Machine-learning estimates, not calculations

alpha-Al2O3 [R-3c], single Be atom replacing Al paired with C at a site normally held by Al at nearest-neighbour distance; surrogate HSE06; binding energy (attraction positive) for Be_Al(-1) + C_Al(-3) + e⁻ → Be_Al–C_Al(-5) -0.29 eV
rhombohedral LaAlO3, nearest-neighbour configuration of C substituting for Al and Nb occupying one Al site; surrogate HSE06; stabilization energy of the pair in C_Al(+2) + Nb_Al(+2) → C_Al–Nb_Al(+4) -0.11 eV
wurtzite GaN [P63mc], As_Ga-Hf_Ga complex; ML-HSE06; binding energy for E_F pinned at mid-gap -0.81 eV
cubic Y2O3 [Ia-3], N_O-Zn_Y pair; ML-estimated HSE06; complex binding energy, N_O(0) + Zn_Y(-1) → N_O–Zn_Y(-1) 0.66 eV
CuAu-I ordered InGaAs2 [P-4m2], Zr_In-F_i pair, an ordered alloy; estimated HSE06; pair binding energy for a Fermi level at the conduction band's bottom 0.59 eV
zincite (ZnO), nearest-neighbour pair of the Sc_Zn substitutional defect and a single Cu atom replacing Zn; ML-estimated HSE06; binding energy when E_F lies at the valence band's top -0.1 eV
monoclinic HfO2 [P21/c], interstitial N with a vacant Hf site as its nearest neighbour; ML-predicted HSE06; binding energy of the -1 complex 4.72 eV
Si (silicon), complex of a substitutional Ru atom and the vanadium interstitial; surrogate DFT-HSE06; Eb for Ru_Si× + vanadiumᵢ× ⇌ (Ru_Si–vanadiumᵢ)× (positive if bound) 1.42 eV
4H-SiC [P63mc], substitutional Y on the C site directly beside one Ca atom in place of a host Si atom; ML-predicted HSE06; energy gain upon Ca_Si(0) + Y_C(+2) → Ca_Si–Y_C(+2) 3.18 eV
zinc-blende GaAs [F-43m], S_As-Co_i pair; ML-HSE06; binding energy (positive if they attract) (between neutral defects) 0.02 eV
bulk 2H-MoS2, W at a site normally held by Mo directly beside the Na-on-Mo substitution; ML-HSE06; binding energy, neutral complex from neutral partners 0.09 eV
C [Fd-3m], Al occupying one C site and the Ag_C substitutional defect on neighbouring sites; ML-predicted HSE06; defect-pair binding energy for Ag_C(-1) + Al_C(-1) → Ag_C–Al_C(-2) 2.09 eV
beta-Ga2O3, single Mo atom replacing Ga in the first coordination shell of Fe occupying one Ga site; ML-estimated HSE06; fixed-charge binding energy (q = -1) 0.05 eV
cubic BAs, nearest-neighbor pair of an extra, interstitial B atom and N replacing an As atom; ML-estimated HSE06; charge-neutral pair binding energy 2.25 eV
low quartz (SiO2), F_O-Nb_Si pair; estimated HSE06; binding energy in the neutral charge state 2.3 eV
tetragonal GeO2, single N interstitial and one Mg atom in place of a host Ge atom on neighbouring sites; ML-HSE06; binding energy (positive if they attract) (Mg_Ge(-1) + N_i(+1) → Mg_Ge–N_i(0)) 2.45 eV